At the ML-r²SCAN level, a dilute Ti solute in Sn (I41/amd) shows a heat of solution from its element of 0.63 eV.
According to ML-r²SCAN, a dilute Ge solute in Ti (P63/mmc) has a heat of solution from its element of -1.35 eV.
At the ML-r²SCAN level, a dilute Ge solute in Nb (Im-3m) shows a heat of solution from its element of -1.02 eV.
At the ML-r2SCAN+rVV10 level, a dilute solid solution of lanthanum in elemental bismuth-II shows a heat of solution from its element of -1.79 eV.
According to ML-r²SCAN, a dilute solid solution of molybdenum in technetium (Fm3̄m) has a heat of solution from its element of -0.35 eV.
At the ML-r²SCAN level, a dilute solid solution of aluminum in elemental manganese (I4̄3m) shows a heat of solution from its element of -0.81 eV.
According to ML-r²SCAN, a dilute solid solution of vanadium in indium metal (I4/mmm) has a heat of solution from its element of 0.76 eV.
At the ML-r²SCAN level, a dilute solid solution of tellurium in metallic silver (Fm3̄m) shows a heat of solution from its element of 0.27 eV.
According to ML-r²SCAN, a dilute solid solution of selenium in aluminium (Fm3̄m) has a heat of solution from its element of 1.04 eV.